## Ge(100)/YRh2 interface
ML-r2SCAN with HSE06 band edges results
remark: this method failed a lab check
n-type SBH: 0.37 eV

## Ge(111)/ZrAg interface
ML-r2SCAN with HSE06 band edges results
remark: this method failed a lab check
n-type SBH: 0.47 eV

## Si(100)/Ti2AlC interface
ML-r2SCAN with HSE06 band edges results
remark: this method failed a lab check
n-type SBH: 0.30 eV

## c-BN(001)/IrSn interface
ML-r2SCAN with HSE06 band edges results
remark: this method failed a lab check
n-type SBH: 3.61 eV

## 4H-SiC(000-1)/CaBi2 interface
ML-r2SCAN with HSE06 band edges results
remark: this method failed a lab check
n-type SBH: 2.29 eV

## CdTe(001)/TaIr interface
ML-r2SCAN with HSE06 band edges results
remark: this method failed a lab check
n-type SBH: 0.51 eV

## InAlAs2(001)/V3Ge interface
ML-r2SCAN with HSE06 band edges results
remark: this method failed a lab check
n-type SBH: 0.61 eV

## SiGe(100)/Hf2Ni interface
ML-r2SCAN with HSE06 band edges results
remark: this method failed a lab check
n-type SBH: 0.53 eV